Learned estimates of DFT results for known or invented materials (not calculations):

We ran ML-HSE on La2InTe (Cmcm) and found that its estimated band gap is 0.0 eV.

When the neutral yttrium vacancy (VY) in yttrium sesquiselenide (R-3m) (Y-rich growth conditions) is calculated with ML-r2SCAN+rVV10, the formation energy is 8.4 eV.

When the crystalline Ti3Mo–a-HfSiO4 interface is calculated with ML-r²SCAN (remark: a learned potential made the glass; this method failed a lab check), the effective work function is 4.0 eV.

When a-(SiO2)0.71(B2O3)0.258(K2O)0.032 is calculated with ML-r2SCAN+rVV10 (remark: a learned potential made the glass), the Young's modulus is 41 GPa.

We ran ML-r2SCAN+rVV10 on amorphous Al55Ta29Ge12Hf4 oxide (remark: a learned potential made the glass) and found that its Young's modulus is 120 GPa.

When S vacancy in NaYP2S6 (P-1) is calculated with ML-r2SCAN with HSE06 band edges (remark: further charges may be stable), the transition level above valence band (+1/0) is 0.7 eV.

When Ti8FeRh3 (P4/mmm) is calculated with ML-r²SCAN, the plasma frequency is 3.5 eV.

We ran ML-r²SCAN on an amorphous SiO2–HfO2 dielectric stack incorporating a layer of Y–Sc–O with cation fractions of 75% Y and 25% Sc (remark: a learned potential made the glass; this method failed a lab check; the HfO2 is largely crystalline) and found that its threshold shift is -0.33 V.

We ran ML-r2SCAN+rVV10 on amorphous Ge39Sb6Te43C12 (remark: a learned potential made the glass) and found that its formation energy is 0.1 eV/atom.

When YCu3Ge2 (P4/nmm) is calculated with ML-r2SCAN, quasi-harmonic to first order, the mean linear thermal expansion at 300 K by r2SCAN is 15 10⁻⁶/K.

We ran ML-r2SCAN with HSE06's shift on amorphous As62B38 oxynitride with 39% N (remark: a learned potential made the glass; this method failed a lab check) and found that its estimated Tauc gap is 3.6 eV.

We ran ML-r²SCAN on ZrGa3 (Cmcm) and found that its bulk modulus is 106 GPa.

When CaAl2Re4AgO16 (P-1) is calculated with ML-HSE, the electronic permittivity is 6.0.

We ran ML-GGA-PBEsol on Ag2SF (I41/amd) and found that its estimated band gap is 0.0 eV.

We ran ML-HSE06+SOC on Si0.125Ge0.875/AlAs0.9375P0.0625 on Ge(001) (remark: this method failed a lab check) and found that its hole barrier from the first layer into the second is 1.2 eV.

We ran ML-r2SCAN+rVV10 on Ni(111) on LaGaO3(120) (orthorhombic perovskite structure) (remark: this method failed a lab check) and found that its work of separation is 1.5 J/m².

When Y3Nb2VCo15Ru (Amm2) is calculated with ML-GGA-PBEsol, the phonon-limited resistivity at 300 K is 88 μΩ cm.

We ran ML-RPBE on the (10-11) facet of LaYSbTe (R3m) and found that its adsorption energy of O by RPBE is -2.0 eV.

When the crystalline V3Zr–a-ZrO2 interface is calculated with ML-r²SCAN (remark: a learned potential made the glass; this method failed a lab check), the effective work function is 3.6 eV.

We ran ML-r²SCAN on Ca3Rh2Au (R-3c) and found that its plasma frequency is 3.6 eV.

When AmMo4P2O17 (P-31m) is calculated with ML-r²SCAN, the mean lattice thermal conductivity with one isotope of each element at 300 K by the Boltzmann equation in r2SCAN is 2.9 W/(m K).

When Na2Sc2B2TeO10 (P21/c) is calculated with ML-G0W0 with spin-orbit coupling, the estimated band gap is 6.3 eV.

We ran ML-r²SCAN on neodymium oxyhydride (F-43m) and found that its electronic permittivity is 4.6.

We ran ML-r2SCAN+U+rVV10 on Zn4MnO5 (R3m) and found that its estimated band gap is 0.5 eV.

When KZnAsO4 (I-4) is calculated with ML-r²SCAN, the shear modulus is 15 GPa.

We ran ML-GGA-PBEsol on LiHfAs2 (Fm-3m) and found that its shear modulus is 27 GPa.

When β-Al0.75Ga1.25O3/β-Al1.25Ga0.75O3 on β-AlIn0.25Ga0.75O3(010) is calculated with an ML model of a dielectric-dependent hybrid+SOC (remark: this method failed a lab check), the electron barrier from the first layer into the second is 0.5 eV.

We ran ML-r2SCAN0 on Sr3Lu4O9 (P2/m) (remark: without LO-TO splitting) and found that its highest zone-center phonon frequency is 687 cm-1.

When the (111) facet of HoPt2Pb (Fm-3m) is calculated with ML-RPBE, the adsorption energy of S by RPBE is -1.4 eV.

When NbMn(PO4)2(OH)2 (P-1) is calculated with ML-r2SCAN+U, the hole mass is 6 m_e.

When I4/mmm Rb2HgO2(001) on P4/nmm LaOF(001) is calculated with ML-r2SCAN+rVV10 with HSE06 band edges, the valence offset (film less substrate) is 1.6 eV.

We ran ML-r²SCAN on the (110) facet of Ta4CrC4 (I4/m) and found that its adsorption energy of OOH by r2SCAN is 2.0 eV.